Surrogate-model predictions

We ran ML-predicted HSE06 on the Mo-on-In substitution as a nearest neighbour of substitutional As on the In site in bixbyite In2O3 and found that its pair binding energy at total charge +1 is 0.43 eV. We ran surrogate HSE06 hybrid DFT on a pair made of a vanadium substitutional on Si and a Zn substitutional on C in 4H-SiC (P63mc) and found that its binding energy (positive if they attract) (vanadium_Si(0) + Zn_C(-2) → vanadium_Si–Zn_C(-2)) is 0.89 eV. We ran surrogate HSE06 on a Mo atom occupying a Ga site next to interstitial H in β-Ga2O3 (C2/m) and found that its association energy for Mo_Ga(+3) + H_i(+1) → Mo_Ga–H_i(+4) is -0.99 eV. When Cu substituting for Zn adjacent to one Zr atom in place of a host Zn atom in wurtzite ZnO is calculated with ML-predicted HSE06, the binding energy (positive if they attract) (Cu_Zn(0) + Zr_Zn(+2) + e⁻ → Cu_Zn–Zr_Zn(+1)) is 0.83 eV. We ran surrogate HSE06 on a complex of Sb replacing a Ge atom and interstitial Cr in zinc-blende SiGe (an ordered alloy) and found that its binding energy when E_F lies at the conduction band's bottom is 0.22 eV. We ran estimated HSE06 on interstitial C next to interstitial Mn in silicon and found that its binding energy (positive if they attract) (between neutral defects) is 2.25 eV. We ran ML-HSE06 on interstitial chlorine beside substitutional lutetium on the boron sublattice in cubic BAs (F-43m) and found that its binding energy (positive if they attract) (Fermi level at the conduction band's bottom) is 0.57 eV. We ran estimated HSE06 on the Cl_O-O_i complex in hexagonal La2O3 and found that its binding energy associated with Cl_O(-1) + O_i(-2) → Cl_O–O_i(-3) is 0.57 eV. We ran ML-predicted HSE06 on an interstitial Cl atom with Al occupying one C site as its nearest neighbour in diamond and found that its binding energy (attraction positive) for Al_C(-1) + Cl_i(0) → Al_C–Cl_i(-1) is 0.79 eV. When a nearest-neighbor pair of interstitial Cu and Sb substituting for Ga in wurtzite GaN is calculated with ML-HSE06, the binding energy for E_F pinned at mid-gap is -0.88 eV. When a vacancy of O next to interstitial Mn in cubic Y2O3 (Ia-3) is calculated with surrogate HSE06, the binding energy associated with v_O(+2) + Mn_i(+2) → v_O–Mn_i(+4) is -0.89 eV. We ran ML-estimated HSE06 on Ga on Si's site next to Mg on Hf's site in HfSiO4 (I41/amd) and found that its binding energy with pair and constituents neutral is 0.79 eV.